the TaSi2(0001) (P6_422)/WSe2(0001) (P6_3/mmc) interface was studied in ML-r2SCAN+rVV10 (remark: this method failed a lab check), where its interfacial work of separation equals 0.71 J/m².
Within ML-r2SCAN+rVV10, Cmc21 Si2N2O(110) on R-3m KPrS2(10-14) (remark: this method failed a lab check) is found to have an interfacial work of separation of 1.14 J/m².
Within ML-r2SCAN+rVV10, P63/mmc Ta2GaC(0001) on I41/amd GdVO4(100) (remark: this method failed a lab check) is found to have an interfacial work of separation of 2.17 J/m².
the NbAu2(11-20) (P6/mmm)/As2Se3(010) (P2_1/c) interface was studied in ML-r2SCAN+rVV10 (remark: this method failed a lab check), where its interfacial work of separation equals 1.58 J/m².
P6/mmm SrPd5(10-10) on Fm-3m Cu(111), fit 2 was studied in ML-r2SCAN+rVV10 (remark: this method failed a lab check), where its interfacial work of separation equals 3.22 J/m².
the Co2FeAl(110) (Fm-3m)/Si3Ge(112) (P-4m2) [diamond structure (110)] interface was studied in ML-r2SCAN+rVV10 (remark: this method failed a lab check), where its interfacial work of separation equals 3.48 J/m².
the PbBr2(001) (Pnma)/Pb2ZrTiO6(110) (I4mm) [perovskite (100)] interface was studied in ML-r2SCAN+rVV10 (remark: this method failed a lab check), where its interfacial work of separation equals 0.66 J/m².
Within ML-r2SCAN+rVV10, C2/c Y2SiO5(10-1) on Fd-3m SrPd2(100), fit 3 (remark: this method failed a lab check) is found to have an interfacial work of separation of 1.46 J/m².
the CoF2(100) (P4_2/mnm)/In2O3(110) (Ia-3) interface was studied in ML-r2SCAN+rVV10 (remark: this method failed a lab check), where its interfacial work of separation equals 1.23 J/m².
Within ML-r2SCAN+rVV10, the CoPt(100) (P4/mmm)/SrSn(010) (Cmcm) interface (remark: this method failed a lab check) is found to have an interfacial work of separation of 2.34 J/m².
Within ML-r2SCAN+rVV10, the Ti2GaC(10-10) (P6_3/mmc)/BaS(100) (Fm-3m) interface (remark: this method failed a lab check) is found to have an interfacial work of separation of 0.69 J/m².
Within ML-r2SCAN+rVV10, Fm-3m LiF(100) on Fm-3m NaBr(100) (remark: this method failed a lab check) is found to have an interfacial work of separation of 0.19 J/m².